Estimates, from a fitted model

# ML-estimated index n; ML-estimated bulk modulus [GPa]
Ho2Zn2SiO7, 1.9 152
Eu<sub>3</sub>Al<sub>2</sub>Pt<sub>3</sub>O<sub>12</sub>, 2.3 185
Na<sub>6</sub>Se<sub>2</sub>ClO<sub>8</sub>F, 1.5 37.3
NdYS<sub>3</sub> [#62], 2.7 79
Sr6Nd2NiSn4O18, 2.0 147
Ba<sub>2</sub>Yb<sub>0.9</sub>Er<sub>0.1</sub>B<sub>2</sub>ClO<sub>6</sub>, 1.7 75
CH4CoCl3, 1.7 11.6
CaF<sub>6</sub>SrZn, 1.4 64